Machine-learning estimates, not calculations

ML-predicted r2SCAN+rVV10 predicts that rhombohedral Bi(011̄2)/trigonal CaMg₂Bi₂(101̄1) (remark: this method failed a lab check: work of separation) has a work per unit area to separate the interface into two free surfaces of 0.5 J m-2.
ML-predicted r2SCAN+rVV10 predicts that foordite SnNb₂O₆(100)/monoclinic Ta₂O₅(100) has a work per unit area to separate the interface into two free surfaces of 0.2 J m-2.